TaPd5Al4 (P3m1) by ML-r2SCAN+rVV10 -> estimated band gap Eg 0.00 eV
V₂O₁₁W₂ (No. 5) by ML-r2SCAN+rVV10 -> enthalpy of formation -2.35 eV per atom
Cu₃Lu₂LaS₆ (No. 12) by ML-HSE -> electronic dielectric constant 6.32
CaAl2 on GaN(000-1) by ML-r2SCAN with HSE06 band edges (remark: this method failed a lab check) -> Ec − EF at the interface 0.30 eV
amorphous zirconium hafnium yttrium oxide (Hf/(Zr+Hf+Y) = 0.4, Y/(Zr+Hf+Y) = 0.16) by ML-r2SCAN with HSE06's shift (remark: a learned potential made the glass; this method failed a lab check) -> estimated Tauc bandgap Eg 5.23 eV
Ca₃WO₆(010) on top of Ba₂TiO₄(10-1) by ML-r2SCAN+rVV10 with HSE06 band edges -> ΔEv (Ca₃WO₆ relative to Ba₂TiO₄) -0.15 eV
amorphous Si81Ni19 oxide by an ML model of a learned potential -> mass per unit volume 2.36 g/cm3
CrCuCa₃O₆ (No. 15) by ML-r²SCAN -> shear elastic modulus 67 GPa